Properties predicted by machine learning for known or invented materials (not simulated directly)

When CaHfSe₃ (space group P6₃/mmc, no. 194) is calculated with ML-r²SCAN+rVV10, the Young's modulus is 43 GPa.

When Tc₃InRu₃B₃ (space group P6₃mc, no. 186) is calculated with ML-PBEsol, the Young's modulus is 313 GPa.

We ran ML-r²SCAN+rVV10 on O₁₂H₁₄HgCl₂N₂ (space group P2₁/c, no. 14) and found that its Young's modulus is 20 GPa.

We ran ML-r2SCAN on ordered Rb₁.₅Na₀.₅W₂O₇ (space group Pmmn, no. 59) and found that its Young's modulus is 91 GPa.